These calculated values have been blurred a little, so none is exact

crystal; system; method; result
monoclinic HfO2; complex of the Li interstitial and La at a site normally held by Hf at nearest-neighbour separation; approximate HSE06; binding energy (positive if they attract) (La_Hf(0) + Li_i(+1) → La_Hf–Li_i(+1)) 0.65 eV
wurtzite GaN; complex of a F_N substitution and iron substituting for gallium; approximate HSE06; binding energy at E_F = the valence band's top -0.03 eV
4H-SiC; substitutional S on the C site and a single S atom replacing C side by side; approximate HSE06; binding energy in the neutral charge state -0.08 eV